These calculated values have been blurred a little, so none is exact.

The table lists the approximate HSE E_CBM - E(0/+1) for the Al_Y–Al_Y complex in C-type yttrium(III) oxide as about 4.7 eV.
Q: What is the approximate HSE E_CBM - E(-2/-1) for the V_O–Y_Zr complex in monoclinic zirconium oxide (P2_1/c) (remark: at or just beyond a band edge in HSE06)? A: 0.17 eV.
Approximate HSE puts the E_CBM - E(-2/-1) for a vacancy of O next to a vacancy of O in wurtzite BeO (P63mc) at about 1.09 eV.
The E_CBM - E(+2/+3) obtained with approximate HSE for the Zr_La–Si_La complex in A-lanthanum(III) oxide (remark: the host may rearrange around Si_La–Zr_La(+3)) is about 5.39 eV.
We consider the Se_Si–Ge_Si complex in diamond cubic silicon (Fd-3m), for which the approximate HSE E_CBM - E(0/+1) is about 0.42 eV.
Approximate HSE predicts the E_CBM - E(-2/0) for the F_O–F_O complex in wurtzite beryllia to be about 1.0 eV.
For Mg on Ga's site next to a vacancy of Ga in zinc-blende GaP (F-43m) (remark: Mg_Ga–v_Ga(-1) can rearrange into a lower defect; Mg_Ga–v_Ga can rearrange into a lower defect), the E_CBM - E(-2/-1) expected from approximate HSE is about 1.13 eV.
With approximate HSE, the E_CBM - E(0/+1) for the Li_Ga defect in hexagonal gallium(III) nitride is 2.99 eV.
The approximate HSE functional places the E_CBM - E(+4/+5) for the N_O–Ca_Al complex in corundum (aluminium oxide) (remark: Ca_Al–N_O(+5) may not be converged; Ca_Al–N_O(+4) can rearrange into a lower defect; Ca_Al–N_O(+4) may not be converged; the host may rearrange around Ca_Al–N_O(+4)) at 7.75 eV.
Note that the approximate HSE E_CBM - E(-2/0) for the H_i–O_N complex in beta-silicon nitride (P6_3/m) (remark: the host may rearrange around O_N–H_i(0)) is about -0.05 eV.
With the approximate HSE functional, the E_CBM - E(0/+1) for the Se_As–Ga_As complex in zinc-blende gallium(III) arsenide (F-43m) works out to 1.33 eV.
